Estimates, from a fitted model

Each compound, then its ML-estimated highest phonon frequency [cm^-1]
CaIr0.31Rh0.69O3 (calcium iridium rhodium oxide) = 679
CsZnC2 (cesium zinc carbide) = 1725
MnRh2S4 (manganese rhodium sulfide) = 377
Nd-Al-Sn compound NdAlSn = 292
NbFeSe2 = 299
TlMn2S2 (thallium manganese sulfide) = 329
Ba3RhS4Br (I4/mcm) = 377
CuFe0.7Al1.3O4 (copper iron aluminum oxide) = 768
SrPb2Si2O7 = 1030
TlBi(SnSe3)2 = 223
Mg(BrO3)2 = 896
Ge0.98Ir0.02 = 289
RbPdC2 (rubidium palladium carbide) (P42/mmc) = 2186
Fe2O(CrO4)2 = 965
In2HgY4S10 (indium mercury yttrium sulfide) = 370
HPbNO = 2977
I0.8Br0.2N = 1125
H1.8F0.2 = 3395
RbMgBr3 (rubidium magnesium bromide) = 279
CaIr0.4Rh0.6O3 (calcium iridium rhodium oxide) (Cmcm) = 681
KTm4LuS8 (potassium thulium lutetium sulfide) = 345
V3FeO9 (vanadium iron oxide) = 968
Pt5O8 (platinum oxide) = 682
Tl2SeO3 (Pnma) = 668